## amorphous Si54Te32Nb14 oxide
ML-r²SCAN with HSE06's shift results
remark: a learned potential made the glass; this method failed a lab check
predicted optical band gap (Tauc): 4.0 eV